Within ML-r²SCAN and r²SCAN+rVV10, ordered Ca0.2Sr0.8Te in I4/mmm, #139 is found to have an ε(0) of 10.5.